A fitted model's guesses for known or invented materials.

ML-r²SCAN+rVV10 gives cubic cadmium selenide (110) with an orthorhombic iron diphosphide (001) overlayer (remark: this method failed a lab check) an ideal work of separation of 1.14 J/m^2. ML-r²SCAN+rVV10 predicts that Pm-3n V3Sb(100) on P42/nmc HfO2(001) (remark: this method failed a lab check) has an ideal work of separation of 2.30 J/m^2. ML-r²SCAN+rVV10 predicts that P21/c Ca3WO6(001) on R-3m Bi2Te2Se(0001) (remark: this method failed a lab check) has an ideal work of separation of 0.38 J/m^2. ML-r²SCAN+rVV10 gives C2/c LiTa3O8(110) on Fd-3m La2Hf2O7(110) (remark: this method failed a lab check) an ideal work of separation of 1.27 J/m^2. ML-r²SCAN+rVV10 gives I41/amd YSi2(001) on R-3m MgCN2(11-20), fit 2 (remark: this method failed a lab check) an ideal work of separation of 0.55 J/m^2. ML-r²SCAN+rVV10 gives monoclinic Ag2ZnSiO4(010) with a tetragonal niobium phosphide (001) overlayer (remark: this method failed a lab check) an ideal work of separation of 3.07 J/m^2. ML-r²SCAN+rVV10 predicts that hexagonal KSnAs(10-10) with a cubic lithium chloride (100) overlayer (remark: this method failed a lab check) has an ideal work of separation of 0.24 J/m^2. ML-r²SCAN+rVV10 gives tetragonal silver indium selenide (110) with a cubic tantalum carbide (100) overlayer (remark: this method failed a lab check) an ideal work of separation of 0.88 J/m^2. ML-r²SCAN+rVV10 predicts that monoclinic zinc pyrovanadate (021) with a hexagonal manganese arsenide (10-10) overlayer (remark: this method failed a lab check) has an ideal work of separation of 0.73 J/m^2. ML-r²SCAN+rVV10 gives hexagonal holmium(0001) with a tetragonal yttrium tetraboride (100) overlayer (remark: this method failed a lab check) an ideal work of separation of 3.23 J/m^2. ML-r²SCAN+rVV10 gives hexagonal lead iodide (0001) [4H polytype] with a WC-type molybdenum phosphide (10-10) overlayer (remark: this method failed a lab check) an ideal work of separation of 0.27 J/m^2. ML-r²SCAN+rVV10 gives orthorhombic zinc orthostannate (001) [spinel (100)] with a tetragonal yttrium disilicide (001) overlayer (remark: this method failed a lab check) an ideal work of separation of 1.99 J/m^2. ML-r²SCAN+rVV10 gives tetragonal Ta2Ni(101) with a fcc palladium(110) overlayer, fit 3 (remark: this method failed a lab check) an ideal work of separation of 5.75 J/m^2. ML-r²SCAN+rVV10 predicts that silica(100) [I-42d] with a rhombohedral bismuth(01-12) overlayer (remark: this method failed a lab check) has an ideal work of separation of 1.15 J/m^2. ML-r²SCAN+rVV10 gives P-4m2 AlGaAs2(100) [zincblende (110)] on P63mc ZnS(10-10) [4H polytype] (remark: this method failed a lab check) an ideal work of separation of 0.76 J/m^2. ML-r²SCAN+rVV10 predicts that tetragonal copper gallium sulfide (101) with a tetragonal molybdenum disilicide (001) overlayer (remark: this method failed a lab check) has an ideal work of separation of 1.32 J/m^2. ML-r²SCAN+rVV10 predicts that tetragonal tin dioxide (100) with a tetragonal tantalum tetratelluride (100) overlayer (remark: this method failed a lab check) has an ideal work of separation of 0.39 J/m^2. ML-r²SCAN+rVV10 predicts that brownmillerite-type dicalcium aluminate (110) with a cubic zinc sulfide (110) overlayer, fit 2 (remark: this method failed a lab check) has an ideal work of separation of 1.00 J/m^2. ML-r²SCAN+rVV10 predicts that cubic carbon(111) with a rhombohedral PtTe(0001) overlayer (remark: this method failed a lab check) has an ideal work of separation of 1.96 J/m^2. ML-r²SCAN+rVV10 predicts that tetragonal cadmium silicon arsenide (110) with a rhombohedral In5Cl9(01-12) overlayer (remark: this method failed a lab check) has an ideal work of separation of 0.33 J/m^2. ML-r²SCAN+rVV10 gives Im-3m Cr(110) on R-3 MgTiO3(10-14) (remark: this method failed a lab check) an ideal work of separation of 1.99 J/m^2. ML-r²SCAN+rVV10 gives cubic indium phosphide (110) with a cubic ErAuSn(100) overlayer (remark: this method failed a lab check) an ideal work of separation of 1.26 J/m^2. ML-r²SCAN+rVV10 predicts that trigonal CuScS2(11-20) with a silica(110) [I-42d] overlayer (remark: this method failed a lab check) has an ideal work of separation of 1.50 J/m^2. ML-r²SCAN+rVV10 gives P4/mmm MnIr(110) on Pnma Cs2S(001) (remark: this method failed a lab check) an ideal work of separation of 1.04 J/m^2. ML-r²SCAN+rVV10 gives cubic tantalum nitride (100) with a hexagonal Sc5Ge3(10-11) overlayer (remark: this method failed a lab check) an ideal work of separation of 2.47 J/m^2. ML-r²SCAN+rVV10 predicts that rhombohedral antimony triiodide (0001) with a cubic LaRh2(111) overlayer (remark: this method failed a lab check) has an ideal work of separation of 1.58 J/m^2. ML-r²SCAN+rVV10 gives orthorhombic magnesium tetraboride (101) with a β-W(100) overlayer (remark: this method failed a lab check) an ideal work of separation of 4.00 J/m^2. ML-r²SCAN+rVV10 gives Amm2 KNbO3(100) on Fm-3m BaF2(111) (remark: this method failed a lab check) an ideal work of separation of 0.50 J/m^2. ML-r²SCAN+rVV10 predicts that monoclinic Bi2Se3O10(110) with a tetragonal nickel fluoride (100) overlayer (remark: this method failed a lab check) has an ideal work of separation of 0.56 J/m^2. ML-r²SCAN+rVV10 predicts that layered antiperovskite Na4OI2(001) with a tetragonal magnesium fluoride (100) overlayer (remark: this method failed a lab check) has an ideal work of separation of 0.20 J/m^2. ML-r²SCAN+rVV10 predicts that fluorite calcium fluoride (110) with a tetragonal tantalum phosphide (001) overlayer (remark: this method failed a lab check) has an ideal work of separation of 1.02 J/m^2. ML-r²SCAN+rVV10 gives cubic barium stannate (110) with an orthorhombic platinum silicide (011) overlayer (remark: this method failed a lab check) an ideal work of separation of 2.18 J/m^2.